Machine-learned estimates follow: all values approximate what the named method would give, and none is a calculation or measurement. Some random noise has been added.

If you need the binding energy of the complex (neutral pair from neutral constituents, isolated defects minus complex) for Li on Ge's site next to N on Si's site in zinc-blende SiGe (F-43m, an ordered alloy), ML-estimated HSE06 hybrid DFT gives 2.99 eV.
For the interstitial trapping energy for the defect in diamond cubic Si (No. 227) made by adding one Nb atom in an interstitial position to a dopant-vacancy complex of composition GaV (remark: all defects neutral), the ML-estimated HSE06 hybrid DFT value is 2.76 eV.
Evaluating the binding energy (neutral pair from neutral constituents, positive if bound) for a complex of an interstitial Pt atom and substitutional Be in diamond-cubic germanium (Fd-3m) with ML-estimated HSE06 hybrid DFT gives 1.6 eV.
Within the ML-estimated HSE06 hybrid DFT approximation, the binding energy (positive if they attract) (between neutral defects) for a complex of Cr in an interstitial position and Ru on a lattice site in diamond-cubic Ge takes the value 1.63 eV.
According to ML-estimated HSE06 hybrid DFT, the total complex binding energy (summed formation energies of the neutral constituents minus that of the neutral cluster) for a complex of one vacancy and three Ga on adjoining lattice sites in germanium equals 1.48 eV.
Property: association energy (neutral pair from neutral constituents, positive means attraction); system: substitutional Zr paired with substitutional Mn in diamond cubic silicon (Fd3̄m, No. 227); ML-estimated HSE06 hybrid DFT value: about 1.9 eV.
The ML-estimated HSE06 hybrid DFT number for the complex binding energy for neutral defects (energy released on pairing) of Cd on Ge's site next to interstitial Al in diamond-cubic Ge (Fd-3m) is about 2.1 eV.
If ML-estimated HSE06 hybrid DFT is used for Ga on the Si site neighboring Bi on the Si site (Ga_Si–Bi_Si) in zinc-blende SiGe (ordered mixed crystal), the resulting binding energy of the complex (> 0 is attractive) for neutral defects is 1.32 eV.
Next is the complex formed by a substitutional Si dopant and a substitutional Te dopant in diamond-cubic Ge, where ML-estimated HSE06 hybrid DFT puts the binding energy (positive if they attract) (between neutral defects) at 0.6 eV.
For diamond cubic Si (Fd-3m) containing an extra Hf atom between lattice sites attached to a complex of one vacancy and two Ga on adjoining lattice sites, we find the ML-estimated HSE06 hybrid DFT sequential binding energy (energy with which the preformed neutral cluster holds one further neutral interstitial) to be 2.50 eV.
In the ML-estimated HSE06 hybrid DFT description of Cd on Si's site next to In on Si's site in diamond cubic Si (Fd-3m), the binding energy (positive if they attract) (between neutral defects) is about 0.6 eV.
For diamond-cubic Ge (Fd3̄m) containing an extra Mo atom between lattice sites attached to a single In3V defect, we find the ML-estimated HSE06 hybrid DFT trap binding energy (last interstitial only, all species neutral, positive if trapped) to be about 2.1 eV.
For reference, the ML-estimated HSE06 hybrid DFT binding energy of the complex (> 0 is attractive) for neutral pair from neutral constituents for Hf replacing Si next to Au at an interstitial site (Hf_Si–Au_i) in zinc-blende Si0.5Ge0.5 (ordered alloy) is about 2.4 eV.
Within the ML-estimated HSE06 hybrid DFT approximation, the interstitial binding energy (relative to the existing neutral cluster and a distant neutral interstitial, positive if bound) for Ag at an interstitial site held at a monovacancy with one Al substituted in its first shell in diamond cubic Si (Fd-3m, No. 227) takes the value 3.2 eV.
This section concerns a complex of Li in an interstitial position and a Sb substitutional on Si in zincblende SiGe (F4̄3m, No. 216, atomically ordered alloy), whose E_bind (positive means attraction) for neutral defects in ML-estimated HSE06 hybrid DFT is 0.47 eV.
The value we adopt for the ML-estimated HSE06 hybrid DFT interstitial binding energy (relative to the existing neutral cluster and a distant neutral interstitial, positive if bound) of diamond-cubic Ge containing an interstitial Ta atom attached to the vacancy-dopant cluster BV is 4.33 eV.
ML-estimated HSE06 hybrid DFT | a vacancy decorated with one Mg and one Se on adjacent substitutional sites in Si-I (remark: all defects neutral) | cumulative binding energy | 5.1 eV
Property: binding energy E_b (positive = bound) for neutral pair from neutral constituents; system: interstitial C next to interstitial Sc in zinc-blende SiGe (F-43m, an ordered alloy); ML-estimated HSE06 hybrid DFT value: 1.8 eV.
